Estimates for ideal, clean interfaces

| Crystal | Functional | Interface separation energy [J m⁻²] |
|---|---|---|
| film of InS(010) on Ge(111) | surrogate r²SCAN+rVV10 | 1.36 |